Machine-learning estimates, not calculations

Q: What does ML-estimated hybrid DFT (HSE06) give for a defect pair of a Cl atom occupying an O lattice site and a Fe atom occupying a Zr lattice site in baddeleyite (zirconium dioxide)?
A: The binding energy E_b for (Cl_O–Fe_Zr)•••• formed from Cl_O••• + Fe_Zr• (> 0 is attractive) is 0.13 eV.

Task: estimate the ML-predicted hybrid DFT (HSE06) result for a defect pair of a La atom occupying a Cu lattice site and K at an interstitial site in cuprite (copper(I) oxide).
Answer: binding energy E_b for Fermi energy at the valence band edge (> 0 is attractive) -1.67 eV

Q: What does ML-estimated hybrid DFT (HSE06) give for Ag on Ga's site next to Y on Ga's site in wurtzite GaN [P63mc]?
A: The binding energy E_b for (Ag_Ga–Y_Ga)′ formed from Ag_Ga′ + Y_Ga× (> 0 is attractive) is 0.11 eV.

Q: What does ML-estimated hybrid DFT (HSE06) give for a defect pair of a P atom occupying a Si lattice site and a Sb atom occupying a C lattice site in 4H-silicon carbide [P6_3mc]?
A: The binding energy E_b for neutral defects (> 0 is attractive) is 0.73 eV.

Task: estimate the estimated hybrid DFT (HSE06) result for interstitial Co next to interstitial Co in diamond cubic Si [Fd-3m].
Answer: binding energy E_b for Fermi energy at the conduction band edge (> 0 is attractive) 0.52 eV

Task: estimate the ML-hybrid DFT (HSE06) result for a defect pair of substitutional Ca and substitutional Zn in diamond-cubic germanium [Fd-3m].
Answer: binding energy E_b for Fermi energy at the valence band edge (> 0 is attractive) 1.14 eV

Q: What does estimated hybrid DFT (HSE06) give for a defect pair of a Fe atom occupying a Hf lattice site and a Si atom occupying an O lattice site in ordered Hf0.5Zr0.5O2 [Pc] (compositionally ordered alloy)?
A: The binding energy E_b for (Fe_Hf–Si_O)•••• formed from Fe_Hf′ + Si_O••••• (> 0 is attractive) is 3.47 eV.

Q: What does estimated hybrid DFT (HSE06) give for a defect pair of a Mo atom occupying a Hf lattice site and a Zr atom occupying a Hf lattice site in monoclinic hafnia?
A: The binding energy E_b for Fermi energy at the conduction band edge (> 0 is attractive) is -0.06 eV.